Estimates, from a fitted model

# ML-estimated total thermal conductivity [W m⁻¹ K⁻¹]; ML-estimated melting point [K]; ML-estimated Debye temperature [K]
Li1 Te2 Tl3: 0.50 770 110
Al5H7S (P21/c): 7.7 670 420
Ba2.9P0.1Al2Si3O12H0.28 (Ia-3d): 2.9 1900 510
C1 Ti1 Zr5: 5.2 1800 320
O1 P3 Sr3 Ta1: 1.8 1800 270
LiY0.8Lu0.2F4: 4.5 1100 410
NiSb2F12: 2.5 690 280
S5 Se2 Zn7: 8 1800 320
Sn₀.₉₈Zr₀.₀₂O₂: 68 2200 550
ScLuS3: 2.0 1800 300
CoPdO: 28 1500 320
Ce4N3: 4.9 2100 310
Nb4SiS4: 3.5 1900 370
Ga1 Sn1: 26 400 230
Ag1 Hg1 P1 S4: 0.58 880 200
Fe2 In1 Li1 O4: 5.1 1700 460
Li₀.₈₇Ag₀.₁₃InSe₂: 2.2 1100 210
Cd1 Er2 Ge2: 14 1700 290
Dy1 Li1 Se2: 2.2 1700 250
TiSbTe2As: 1.4 1100 200
Dy1 Ge4 Lu1 O14 Y1 Yb1: 3.2 2000 440
Au3 P7 Si1: 3.9 1200 310
Sc₂Pt₀.₄Rh₀.₆: 4.0 1600 250
AgBr0.52I0.48: 0.22 690 100